Estimates for ideal, clean interfaces

Crystal & Theory & Remark & Result \\
\hline
Ti5Si3(0001) (P6_3/mcm) on top of SrF2(111) (Fm-3m) & ML-estimated r2SCAN+rVV10 & this method failed a lab check: work of separation & ideal work of separation (W_sep) 1.34 J/m² \\
YSi2(10-10) (P6/mmm) on top of RbO(013) (Immm) & ML-estimated r2SCAN+rVV10 & this method failed a lab check: work of separation & ideal work of separation (W_sep) 0.32 J/m² \\
PtAl(110) (P2_13) on top of AlF3(10-14) (R-3c) & ML-estimated r2SCAN+rVV10 & this method failed a lab check: work of separation & ideal work of separation (W_sep) 1.29 J/m² \\
Hf(10-11) (P6_3/mmc) on top of WP2(010) (Cmc2_1) & ML-estimated r2SCAN+rVV10 & - & ideal work of separation (W_sep) 3.85 J/m² \\
Os(10-10) (P6_3/mmc) on top of Na2HgO2(110) (I4/mmm) & ML-estimated r2SCAN+rVV10 & this method failed a lab check: work of separation & ideal work of separation (W_sep) 2.11 J/m² \\
NbN(100) (Fm-3m) on top of Ge2Sb2Te5(0001) (P-3m1) & ML-estimated r2SCAN+rVV10 & this method failed a lab check: work of separation & ideal work of separation (W_sep) 0.82 J/m² \\
Pt2Ge(10-10) (P-62m) on top of Cu3Sn(001) (Pmmn) & ML-estimated r2SCAN+rVV10 & - & ideal work of separation (W_sep) 2.55 J/m² \\
CuAu3(110) (Pm-3m) on top of KMgF3(110) (Pm-3m) & ML-estimated r2SCAN+rVV10 & this method failed a lab check: work of separation & ideal work of separation (W_sep) 0.78 J/m² \\
Mo(110) on RhSi(001) (FeSi structure) & ML-estimated r2SCAN+rVV10 & this method has passed no lab check, and failed one on pairs that react & separation work 4.16 J/m² \\
CoGe2(111) (Cmce) on top of Cr3C2(001) (Pnma) & ML-estimated r2SCAN+rVV10 & - & ideal work of separation (W_sep) 3.59 J/m² \\
Ni3P(101) (I-4) on top of Pa(110) (I4/mmm) & ML-estimated r2SCAN+rVV10 & - & ideal work of separation (W_sep) 4.22 J/m² \\
ZrB2(0001) (P6/mmm) on top of VIr3(111) (Pm-3m) & ML-estimated r2SCAN+rVV10 & - & ideal work of separation (W_sep) 6.17 J/m² \\
WSi2(001) (I4/mmm) on top of Pa(110) (I4/mmm) & ML-estimated r2SCAN+rVV10 & - & ideal work of separation (W_sep) 3.69 J/m² \\
P6/mmm LaGa2(10-12) on Fm-3m La(100) & ML-estimated r2SCAN+rVV10 & - & ideal work of separation (W_sep) 2.45 J/m² \\
Cu2CdSiSe4(010) (Pmn2_1) on top of SnTe(111) (Fm-3m) & ML-estimated r2SCAN+rVV10 & - & ideal work of separation (W_sep) 0.31 J/m² \\
olivine-type BeAl2O4(101)/Pb(111) interface & ML-estimated r2SCAN+rVV10 & this method failed a lab check: a work of adhesion's change between two substrates & separation work 0.68 J/m² \\
I4/mmm SrO2(001) on I41/a BaWO4(001) & ML-estimated r2SCAN+rVV10 & - & ideal work of separation (W_sep) 0.46 J/m² \\
TaS2(0001) (P6_3/mmc) on top of FeSe2(010) (Pnnm) & ML-estimated r2SCAN+rVV10 & this method failed a lab check: work of separation & ideal work of separation (W_sep) 0.39 J/m² \\
BAs(110) (F-43m) on top of MgBr2(0001) (P-3m1) & ML-estimated r2SCAN+rVV10 & - & ideal work of separation (W_sep) 0.23 J/m² \\
Mo3Ge(100) (Pm-3n) on top of OsSi(100) (P2_13) & ML-estimated r2SCAN+rVV10 & this method failed a lab check: work of separation & ideal work of separation (W_sep) 5.24 J/m² \\
WB(001) (I4_1/amd) on top of Mo5Ge3(100) (I4/mcm) & ML-estimated r2SCAN+rVV10 & - & ideal work of separation (W_sep) 2.7 J/m² \\
ScSb(100) (Fm-3m) on top of RuS2(100) (Pa-3) & ML-estimated r2SCAN+rVV10 & this method failed a lab check: work of separation & ideal work of separation (W_sep) 1.55 J/m² \\
Cmcm AgCuS(010) on Pnma SrSnO3(010) & ML-estimated r2SCAN+rVV10 & - & ideal work of separation (W_sep) 0.83 J/m² \\
Pt3Ge(101) (I4/mcm) on top of ZnO(0001)B (P6_3mc) & ML-estimated r2SCAN+rVV10 & this method failed a lab check: work of separation & ideal work of separation (W_sep) 1.85 J/m² \\
MgH2(100) (P4_2/mnm) on top of SnS(100) (Pnma) & ML-estimated r2SCAN+rVV10 & - & ideal work of separation (W_sep) 0.24 J/m² \\
InSe(0001) (P6_3/mmc) on top of BaMg2Bi2(0001) (P-3m1) & ML-estimated r2SCAN+rVV10 & - & ideal work of separation (W_sep) 0.31 J/m² \\
Fd-3m LaPt2(110) on P63/mmc Mg(0001) & ML-estimated r2SCAN+rVV10 & - & ideal work of separation (W_sep) 2.45 J/m² \\
SrAgP(0001) (P6_3/mmc) on top of KLaS2(0001) (R-3m) & ML-estimated r2SCAN+rVV10 & - & ideal work of separation (W_sep) 1.58 J/m² \\
ThS2(001) (Pnma) on top of CaCd2P2(0001) (P-3m1) & ML-estimated r2SCAN+rVV10 & - & ideal work of separation (W_sep) 1.11 J/m² \\
Hf5Al3N(10-11) (P6_3/mcm) on top of TiGe2(111) (Fddd) & ML-estimated r2SCAN+rVV10 & - & ideal work of separation (W_sep) 3.12 J/m² \\
Nb2Se(001) (C2/m) on top of Al(111) (Fm-3m) & ML-estimated r2SCAN+rVV10 & - & ideal work of separation (W_sep) 1.15 J/m² \\
HoMg(110) (Pm-3m) on top of La2Hf2O7(110) (Fd-3m) & ML-estimated r2SCAN+rVV10 & this method failed a lab check: work of separation & ideal work of separation (W_sep) 1.12 J/m² \\